Surrogate-model predictions

CaTe(100) on a BAsO$_{4}$(100) substrate | ML-r²SCAN+rVV10 | work of separation: 0.49 J/m²
HoMg(110) on a Tm(0001) substrate | ML-r²SCAN+rVV10 | work of separation: 2.16 J/m²
P6/mmm CoSn(20-21) on Fm-3m NiSi2(110) | ML-r²SCAN+rVV10 | work of separation: 2.31 J/m²
Fd-3m Ti2C(100) on Pnnm RuAs2(101) | ML-r²SCAN+rVV10 (remark: this method failed a lab check: work of separation) | work of separation: 3.48 J/m²
Pd$_{2}$B(010) on a Co$_{2}$FeAl(110) substrate | ML-r²SCAN+rVV10 | work of separation: 3.43 J/m²
I4/mmm TaNi2(110) on R-3m Bi(0001) | ML-r²SCAN+rVV10 | work of separation: 1.53 J/m²
Ti$_{3}$Se$_{4}$(11-20) on a Ni$_{2}$In$_{3}$(10-10) substrate | ML-r²SCAN+rVV10 | work of separation: 1.02 J/m²
Pnma Ni2Si(001) on F-43m InP(110) | ML-r²SCAN+rVV10 (remark: this method failed a lab check: work of separation) | work of separation: 2 J/m²
InTe(111) on a ZrNi$_{3}$(0001) substrate | ML-r²SCAN+rVV10 | work of separation: 2.07 J/m²
CuAu(110) on a Rb$_{2}$Te(111) substrate | ML-r²SCAN+rVV10 (remark: this method failed a lab check: work of separation) | work of separation: 0.58 J/m²
AlAs(110) on a BP(110) substrate | ML-r²SCAN+rVV10 | work of separation: 1.45 J/m²
Ir$_{4}$Si$_{5}$(001) on a LaZn(110) substrate | ML-r²SCAN+rVV10 | work of separation: 2.9 J/m²
P6/mmm ThNi2(0001) on P213 PtAl(100) | ML-r²SCAN+rVV10 | work of separation: 3.59 J/m²
Ag$_{2}$GeS$_{3}$(110) on a SnO$_{2}$(110) substrate | ML-r²SCAN+rVV10 | work of separation: 1.02 J/m²
NaBr(100) on a ZnIn$_{2}$Se$_{4}$(100) substrate | ML-r²SCAN+rVV10 | work of separation: 0.17 J/m²
W(110)/MoB(112) (α-MoB structure) stack | ML-r²SCAN+rVV10 (remark: this method has passed no lab check, and failed one on pairs that react) | work of separation: 5.16 J/m²
LaMg(110) on an AuSn(10-11) substrate | ML-r²SCAN+rVV10 | work of separation: 2.34 J/m²
film of LaCrO3 (001) on GaAs (110) | ML-r²SCAN+rVV10 | work of separation: 1.59 J/m²
hexagonal NbN(10-10) on a tetragonal GeO$_{2}$(100) substrate | ML-r²SCAN+rVV10 (remark: this method failed a lab check: work of separation) | work of separation: 1.15 J/m²
TiRu(100) on a Ti$_{2}$C(100) substrate | ML-r²SCAN+rVV10 | work of separation: 5.78 J/m²
Zr$_{5}$Te$_{6}$(11-20) on a Ti$_{5}$Si$_{3}$(10-10) substrate | ML-r²SCAN+rVV10 | work of separation: 2.7 J/m²
Fm-3m Al(111) on P63/mmc Na3P(0001) | ML-r²SCAN+rVV10 (remark: this method failed a lab check: work of separation) | work of separation: 0.68 J/m²
Ba$_{2}$ZnN$_{2}$(101) on a SrMg$_{2}$N$_{2}$(0001) substrate | ML-r²SCAN+rVV10 | work of separation: 0.78 J/m²
Ir$_{3}$Ge$_{7}$(100) on a V(100) substrate | ML-r²SCAN+rVV10 | work of separation: 3.9 J/m²
AuSn(10-10) on an YSb(100) substrate | ML-r²SCAN+rVV10 | work of separation: 0.9 J/m²
Ta$_{3}$S$_{2}$(010) on a BaS(100) substrate | ML-r²SCAN+rVV10 (remark: this method failed a lab check: work of separation) | work of separation: 0.41 J/m²
Pm(0001) on a HfRu(110) substrate | ML-r²SCAN+rVV10 | work of separation: 3.18 J/m²
Pd(111) on a PtSe$_{2}$(0001) substrate | ML-r²SCAN+rVV10 | work of separation: 1.8 J/m²
NiAl(111) on a PtTe$_{2}$(0001) substrate | ML-r²SCAN+rVV10 | work of separation: 1.85 J/m²
Pm-3m YPt3(100) on Fd-3m Ge(100) | ML-r²SCAN+rVV10 (remark: this method failed a lab check: work of separation) | work of separation: 4.21 J/m²
Zr$_{2}$InN(0001) on an AgAlS$_{2}$(101) substrate | ML-r²SCAN+rVV10 (remark: this method failed a lab check: work of separation) | work of separation: 2.7 J/m²
CoPt(001) on a ScB$_{2}$(11-20) substrate | ML-r²SCAN+rVV10 | work of separation: 4.34 J/m²